{"compound": "Se-As-Ga-Sb glass (23 at.% As, 15 at.% Ga and 13 at.% Sb, balance Se)", "method": "ML-DFT-r2SCAN", "remark": "a learned potential made the glass", "static dielectric constant": 17.4}
{"compound": "zirconium barium oxide glass (Zr0.88Ba0.12O1.88)", "method": "ML-DFT-r2SCAN", "remark": "a learned potential made the glass", "static dielectric constant": 21.9}
{"compound": "Ge-Se glass (47 at.% Se, balance Ge)", "method": "ML-DFT-r2SCAN", "remark": "a learned potential made the glass", "static dielectric constant": 21.3}
{"compound": "aluminum silicon zirconium lithium oxide glass (Si/(Al+Si+Zr+Li) = 0.13, Zr/(Al+Si+Zr+Li) = 0.08, Li/(Al+Si+Zr+Li) = 0.07)", "method": "ML-DFT-r2SCAN", "remark": "a learned potential made the glass", "static dielectric constant": 8.8}
{"compound": "Ge-Zr-Nb-Ga glass (23 at.% Zr, 21 at.% Nb and 16 at.% Ga, balance Ge)", "method": "ML-DFT-r2SCAN", "remark": "a learned potential made the glass", "static dielectric constant": 18.7}
{"compound": "hafnium aluminum tantalum oxide glass (Al/(Hf+Al+Ta) = 0.24, Ta/(Hf+Al+Ta) = 0.09)", "method": "ML-DFT-r2SCAN", "remark": "a learned potential made the glass", "static dielectric constant": 16.9}
{"compound": "phosphorus aluminum oxide glass (P0.92Al0.08O2.42)", "method": "ML-DFT-r2SCAN", "remark": "a learned potential made the glass", "static dielectric constant": 4.94}
{"compound": "silicon zirconium boron oxide glass (Zr/(Si+Zr+B) = 0.18, B/(Si+Zr+B) = 0.1)", "method": "ML-DFT-r2SCAN", "remark": "a learned potential made the glass", "static dielectric constant": 5.31}
{"compound": "magnesium calcium boron oxide glass (Ca/(Mg+Ca+B) = 0.17, B/(Mg+Ca+B) = 0.14)", "method": "ML-DFT-r2SCAN", "remark": "a learned potential made the glass", "static dielectric constant": 10.0}
{"compound": "IZO glass (Zn:In = 62:38)", "method": "ML-DFT-r2SCAN", "remark": "a learned potential made the glass", "static dielectric constant": 14.1}
{"compound": "amorphous Si93Zn4Ta3 oxide", "method": "ML-DFT-r2SCAN", "remark": "a learned potential made the glass", "static dielectric constant": 4.13}
{"compound": "amorphous Sn63In21Ni9Ta7 oxide", "method": "ML-DFT-r2SCAN", "remark": "a learned potential made the glass", "static dielectric constant": 15.3}
{"compound": "lanthanum zirconium scandium oxide glass (Zr/(La+Zr+Sc) = 0.31, Sc/(La+Zr+Sc) = 0.09)", "method": "ML-DFT-r2SCAN", "remark": "a learned potential made the glass", "static dielectric constant": 25.0}
{"compound": "amorphous Si9In7B76Sb8", "method": "ML-DFT-r2SCAN", "remark": "a learned potential made the glass", "static dielectric constant": 17.6}
{"compound": "amorphous Sr81La16Zr3 oxide", "method": "ML-DFT-r2SCAN", "remark": "a learned potential made the glass", "static dielectric constant": 15.6}
{"compound": "Ge0.449N0.551:H glass (11 at.% H, ρ = 2.957 g/cm³)", "method": "ML-DFT-r2SCAN", "remark": "a learned potential made the glass", "static dielectric constant": 10.3}
{"compound": "silicon boron germanium oxide glass (B/(Si+B+Ge) = 0.22, Ge/(Si+B+Ge) = 0.17)", "method": "ML-DFT-r2SCAN", "remark": "a learned potential made the glass", "static dielectric constant": 3.99}
{"compound": "amorphous Nb81Y19 oxide", "method": "ML-DFT-r2SCAN", "remark": "a learned potential made the glass", "static dielectric constant": 22.3}
{"compound": "Ge-N glass (3 at.% N, balance Ge, ρ = 2.344 g/cm³)", "method": "ML-DFT-r2SCAN", "remark": "a learned potential made the glass", "static dielectric constant": 22.6}
{"compound": "amorphous Al60Si33Ca7 oxynitride with 17% N", "method": "ML-DFT-r2SCAN", "remark": "a learned potential made the glass", "static dielectric constant": 7.9}
{"compound": "silicon zirconium lithium oxide glass (Zr/(Si+Zr+Li) = 0.28, Li/(Si+Zr+Li) = 0.25)", "method": "ML-DFT-r2SCAN", "remark": "a learned potential made the glass", "static dielectric constant": 9.0}
{"compound": "amorphous Zn64In28Pb8 oxide", "method": "ML-DFT-r2SCAN", "remark": "a learned potential made the glass", "static dielectric constant": 14.8}
{"compound": "silicon aluminum yttrium oxide glass (Al/(Si+Al+Y) = 0.26, Y/(Si+Al+Y) = 0.05)", "method": "ML-DFT-r2SCAN", "remark": "a learned potential made the glass", "static dielectric constant": 5.06}
{"compound": "zirconium scandium oxide glass (Sc/(Zr+Sc) = 0.32)", "method": "ML-DFT-r2SCAN", "remark": "a learned potential made the glass", "static dielectric constant": 23.2}